Estimated by a model fitted to DFT

## P63/mcm Hf5Si3(0001) on P63mc ZnS(0001)B
surrogate r2SCAN+rVV10 results
remark: this method failed a lab check: work of separation
W_sep: 2.46 J/m²

## TiSb2(101)/CdP2(100)
surrogate r2SCAN+rVV10 results
remark: this method failed a lab check: work of separation
W_sep: 0.91 J/m²

## AlB2-type YSi2(10-11)/TiH2(101)
surrogate r2SCAN+rVV10 results
W_sep: 1.67 J/m²

## Cu3Ge(100)/ThGe(100)
surrogate r2SCAN+rVV10 results
W_sep: 2.11 J/m²

## YAlO3(001)/cubic ZrO2(110)
surrogate r2SCAN+rVV10 results
W_sep: 2.19 J/m²

## Pnma Pd3B(010) on Fm-3m ThN(100)
surrogate r2SCAN+rVV10 results
W_sep: 2.83 J/m²

## ZnSb2O6(100)/LiZnN(110)
surrogate r2SCAN+rVV10 results
W_sep: 1.33 J/m²

## Fe3Al(100)/ScSe(100)
surrogate r2SCAN+rVV10 results
W_sep: 1.84 J/m²

## hexagonal NbN(10-12)/hexagonal C(0001)
surrogate r2SCAN+rVV10 results
W_sep: 1.28 J/m²

## P63/mmc Be(0001) on P4/nmm BiOI(001)
surrogate r2SCAN+rVV10 results
remark: this method failed a lab check: work of separation
W_sep: 0.17 J/m²

## Gd3GaO6(110)/PbO(100)
surrogate r2SCAN+rVV10 results
W_sep: 0.46 J/m²

## P63/mmc Tl(0001) on I4/m Nb5Se4(110)
surrogate r2SCAN+rVV10 results
W_sep: 0.78 J/m²

## Fm-3m Pt(111) on Pnma Sr3GeO(010)
surrogate r2SCAN+rVV10 results
remark: this method failed a lab check: work of separation
W_sep: 2.16 J/m²

## V3Ge(110)/Lu(10-10)
surrogate r2SCAN+rVV10 results
W_sep: 3.62 J/m²

## TiB2(10-11)/SrCl2(110)
surrogate r2SCAN+rVV10 results
remark: this method failed a lab check: work of separation
W_sep: 0.55 J/m²

## R3m MoS2(0001) on R-3m CaGa2As2(11-20)
surrogate r2SCAN+rVV10 results
W_sep: 0.35 J/m²